Crystal  Symmetry  Theory  low-frequency dielectric constant
Sr₂CuTi₂O₇  P-42₁m, tetragonal  ML-r²SCAN and HSE06  22